# Surrogate-model predictions for materials that may not exist (not calculations)

Compound  Symmetry  Case  Functional  Remark  Result
amorphous Al63Si37 oxynitride with 34% N  -  -  an ML model of a learned potential  -  density 2.86 g/cm³
MgBeSi2Ag4Se8  P2_1/c  magnesium-on-silicon antisite defect, in the growth environment that most promotes this defect  ML-r²SCAN with HSE06 band edges  further charges may be stable  formation energy with Fermi level in mid gap 0.91 eV
CaPdN  P-62m  -  ML-r2SCAN  -  resistivity at 300 K 31.4 μΩ cm
GeS2  Fdd2  (100) surface, from the bulk band edges  ML-HSE06  -  ionization potential 7.29 eV